These calculated values have been blurred a little, so none is exact

| Crystal | Space group | System | Theory | Remark | Result |
|---|---|---|---|---|---|
| C-type Y2O3 | - | pair made of a missing Y atom and Zr incorporated on the Y sublattice | approximate HSE06 | the host may rearrange around Zr_Y–v_Y(+1) | complex binding energy (Zr_Y⁺ + v_Y⁰ -> (Zr_Y–v_Y)⁺, > 0 is attractive) 0.35 eV |
| m-HfO2 | - | pair made of Mg incorporated on the Hf sublattice and Al incorporated on the Hf sublattice | approximate HSE06 | - | complex binding energy (n-type limit, EF = Ec, > 0 is attractive) -0.42 eV |
| tungstenite (WS2) | P6_3/mmc, No. 194 | pair made of a missing W atom and Ta incorporated on the W sublattice | approximate HSE06 | Ta_W–v_W(-3) may not be converged | complex binding energy (Ta_W⁻ + v_W²⁻ -> (Ta_W–v_W)³⁻, > 0 is attractive) -0.99 eV |
| rutile SnO2 | P42/mnm | vacancy of Sn next to interstitial H | approximate HSE06 | v_Sn–H_i(+1) can rearrange into a lower defect; the host may rearrange around v_Sn–H_i(+1); v_Sn–H_i can rearrange into a lower defect; v_Sn(0) can rearrange into a lower defect; the host may rearrange around v_Sn(0); v_Sn can rearrange into a lower defect | complex binding energy (v_Sn⁰ + H_i⁺ -> (v_Sn–H_i)⁺, > 0 is attractive) 1.92 eV |